Surrogate-model predictions

1. W(111) (Im-3m)/Cr2AlC(0001) (P63/mmc): surrogate r2SCAN+rVV10 ideal work of separation 4.99 J m⁻²
2. I4/m Ti5Te4(100) on Pnma Co2Si(100): surrogate r2SCAN+rVV10 ideal work of separation 2.74 J m⁻²